{"formula": "Mg4O7", "sg": "P-1", "xc": "ML-HSE06 hybrid DFT", "estimated energy gap [eV]": 5.5}
{"formula": "IrTi2O6", "sg": "P42/mnm", "xc": "ML-HSE06 hybrid DFT", "estimated energy gap [eV]": 1.1}